A fitted model's guesses for materials that may not exist (not simulated directly)

When Zn₅CdSi₆Sb₁₀As₂ [#5] is calculated with ML-HSEsol, the static εr is 14. When MgCr2O7 [P21] is calculated with ML-r²SCAN, the CBM effective mass is 12 m_0. When IrO2Ag [R-3m] is calculated with ML-r²SCAN, the ΔHf is -0.5 eV/atom. When Cu₂AsPO₇ [#8] is calculated with ML-r²SCAN, the static εr is 9. When the (001) face of potassium ditungstate (K₂W₂O₇) [#2] is calculated with ML-r²SCAN, the VBM depth below vacuum is 6.6 eV. We ran ML-r2SCAN with HSE06's shift on amorphous Nb95K5 oxide (remark: a learned potential made the glass; this method failed a lab check) and found that its estimated Tauc band gap is 4.1 eV. When Er₆Lu₂ScC₆ [#13] is calculated with ML-HSE (remark: 4f levels left out), the estimated E_gap is 0.0 eV. When non-crystalline Fe₆₀Ta₁₈B₂₂ is calculated with ML-r²SCAN (remark: a learned potential made the glass; the modulus is about 15% above a fully relaxed glass's), the modulus of elasticity in tension is 183 GPa. We ran ML-r2SCAN+rVV10 on Au(001) on Si-ended W5Si3(110) (W5Si3 structure) (remark: this method failed a lab check) and found that its work of separation W_sep is 2.5 J/m2. We ran ML-r²SCAN on OsAs₄ [#12] and found that its bulk elastic modulus is 129 GPa. When PdAl7W12O48 [P1] is calculated with ML-r²SCAN, the effective mass of holes is 20 m_0. We ran ML-r2SCAN on a learned potential's paths on zinc vacancy (V_Zn) diffusion in CdZnSb₂ [#29] (ion charge: 2, path: the easiest) and found that its migration barrier Em is 1.0 eV.